Estimates, from a fitted model

For each compound: ML-estimated band gap [eV]; ML-estimated temperature of fusion [K]; ML-estimated high-frequency dielectric constant; ML-estimated formation enthalpy [eV per atom]
AgGa3K2Se6 is 1.94 1040 5.3 -0.91
H5C2SAs3Cl4N4 (P21/c, monoclinic) is 3.69 385 3.42 -0.18
BrCaI is 5.99 1024 3.39 -2.10
BLaO5Pb2 is 3.27 1411 4.60 -2.35
Cs3Er0.15Bi1.85I6Cl3 is 2.10 871 4.69 -1.25
PScSe4 is 1.56 1073 6.9 -0.87
Rb2SnBr4.2Cl1.8 is 3.06 760 3.08 -1.53
H4Na2Zn is 4.69 559 2.97 -0.22
HfNd2Te5 is 0.30 1760 13.7 -1.43
Dy2Se3 is 1.82 1923 8.0 -2.10
Cu1.37Ag0.63ZnSnSe4 is 0.98 1076 8.8 -0.46
Mn0.9Fe0.1SiN2 is 3.28 1945 5.2 -1.02
AgBaFS is 2.79 1392 4.53 -2.24
YScS3 is 2.16 1700 6.8 -2.28
HoKS4Si is 3.55 1355 4.62 -1.65
Ga2SiTe3 is 1.10 847 10.7 -0.32
Mg3O10Te3 is 3.89 1342 3.75 -1.95
BEuS8V2 is 1.30 1114 7.0 -1.01
DyAgSe2 is 1.76 1420 7.4 -1.36
RbZn2BF0.03Cl1.97O3 is 6.33 1043 2.35 -2.10
K2PdBr0.55Cl3.45 (P4/mmm, tetragonal) is 1.81 735 2.75 -1.61
GeNa2Se4Sr is 2.72 1172 4.94 -1.25
Rb1.92Tl0.08TiCu2S4 (P42/mcm, tetragonal) is 2.13 1298 5.1 -1.17
Ce2GeTe5 is 0.64 1439 12.1 -1.18
Br6SeTl2 is 2.04 677 5.7 -0.54
R-3 Ba0.99Sr0.01SnB2O6 is 4.81 1759 3.03 -2.68
Gd0.59Yb0.41AsO4 is 4.05 1829 3.28 -2.63
FeLa25O39 is 3.93 2279 4.07 -3.64
Ag5KSe3 is 0.78 1079 8.5 -0.37
Ga0.9In0.1As0.134Sb0.866 is 0.61 942 14.3 -0.22
BPSn2 is 1.10 1053 12.6 -0.06
CoI4KO12 is 2.95 728 3.89 -0.65